* AgNi9TeS8 in P4/mmm, #123: ML-r2SCAN meta-GGA bulk elastic modulus 110 GPa
* Nb7AsSi8O32 in I-42m: ML-r2SCAN meta-GGA bulk elastic modulus 233 GPa